Estimated by a model fitted to DFT

According to surrogate r2SCAN+rVV10, CoSi2(110) covered by Ag(111) (remark: this method has passed no lab check, and failed one on pairs that react) has a work of separation (WoS) of 2.3 J/m². At the surrogate r2SCAN+rVV10 level, a cubic KCl(110)/cubic PbSe(100) stack shows a work of interfacial separation of 0.3 J/m². According to surrogate r2SCAN+rVV10, a tetragonal SrNb4O6(001)/tetragonal NaMgAs(001) stack (remark: this method failed a lab check: work of separation) has a work of interfacial separation of 1.7 J/m². At the surrogate r2SCAN+rVV10 level, a trigonal Ta2C(10-10)/hexagonal Tb(10-11) stack shows a work of interfacial separation of 4.3 J/m². According to surrogate r2SCAN+rVV10, a tetragonal YSi2(001)/hexagonal GaN(10-10) stack (remark: this method failed a lab check: work of separation) has a work of interfacial separation of 1.9 J/m². At the surrogate r2SCAN+rVV10 level, a tetragonal Cr5B3(001)/hexagonal MoS2(0001) stack (remark: this method failed a lab check: work of separation) shows a work of interfacial separation of 2.4 J/m². According to surrogate r2SCAN+rVV10, a trigonal La2O3(0001)/rhombohedral NaTmS2(0001) stack has a work of interfacial separation of 0.6 J/m². At the surrogate r2SCAN+rVV10 level, a tetragonal TiAlN2(001) [rock salt (100)]/cubic RuSe2(100) stack (remark: this method failed a lab check: work of separation) shows a work of interfacial separation of 1.9 J/m². According to surrogate r2SCAN+rVV10, a hexagonal AlB2(0001)/hexagonal Hf5Al3N(0001) stack has a work of interfacial separation of 4.2 J/m². According to surrogate r2SCAN+rVV10, Pm-3m NdCd(110) on P-3m1 MgBr2(0001) (remark: this method failed a lab check: work of separation) has a work of interfacial separation of 0.3 J/m². According to surrogate r2SCAN+rVV10, an orthorhombic NiGe(101)/orthorhombic Zr3AlN(021) stack has a work of interfacial separation of 4 J/m². At the surrogate r2SCAN+rVV10 level, I4/mmm Pt2Si(112) on R-3c Ni3C(10-14) shows a work of interfacial separation of 3.8 J/m². According to surrogate r2SCAN+rVV10, a cubic LuPd(110)/tetragonal ZrAl3(001) stack has a work of interfacial separation of 2.7 J/m². According to surrogate r2SCAN+rVV10, an orthorhombic ScSi(111)/cubic GaAs(110) stack (remark: this method failed a lab check: work of separation) has a work of interfacial separation of 1.3 J/m². According to surrogate r2SCAN+rVV10, a hexagonal PtSb(10-10)/hexagonal NbGe2(10-10) stack has a work of interfacial separation of 1.7 J/m². According to surrogate r2SCAN+rVV10, Im-3m Li(111) on P41212 SiO2(101) (remark: this method failed a lab check: work of separation) has a work of interfacial separation of 3.2 J/m². At the surrogate r2SCAN+rVV10 level, a cubic Au(110)/tetragonal Ti2N(110) stack shows a work of interfacial separation of 4.1 J/m². According to surrogate r2SCAN+rVV10, Pmmn RuB2(110) on P-4m2 AlInP2(100) [zincblende (110)] (remark: this method failed a lab check: work of separation) has a work of interfacial separation of 2.2 J/m². According to surrogate r2SCAN+rVV10, Pm-3m Sc3InN(100) on I-4 ZnIn2Te4(100) (remark: this method failed a lab check: work of separation) has a work of interfacial separation of 1.8 J/m². According to surrogate r2SCAN+rVV10, an orthorhombic Pd2B(101)/cubic Ta(100) stack has a work of interfacial separation of 4.7 J/m². According to surrogate r2SCAN+rVV10, a cubic Pd(110)/trigonal Ta2C(0001) stack has a work of interfacial separation of 5.4 J/m². At the surrogate r2SCAN+rVV10 level, SrHfO3(001) covered by Pt(111) (remark: this method failed a lab check: a work of adhesion's change between two substrates) shows a work of separation (WoS) of 1.5 J/m². According to surrogate r2SCAN+rVV10, a tetragonal Co2B(110)/SnSe(100) [Pnma] stack (remark: this method failed a lab check: work of separation) has a work of interfacial separation of 2.1 J/m². At the surrogate r2SCAN+rVV10 level, a monoclinic NbSb2(10-1)/tetragonal MoO2(001) stack shows a work of interfacial separation of 1.1 J/m².